# A fitted model's guesses for known or invented materials (not first-principles results)

SrCuP (P6₃/mmc, #194), antisite Cu on the Sr sublattice / ML-HSE06 (remark: further charges may be stable) / acceptor ionization energy (0/-) 0.02 eV
bismuth indate (BiInO₃) (Pcca, #54) / ML-r²SCAN / estimated energy band gap 1.92 eV